Within ML-DFT (r2SCAN), cubic Y6Cu16Hf7 intermetallic [#225] is found to have a characteristic Debye temperature Θ of 297 K.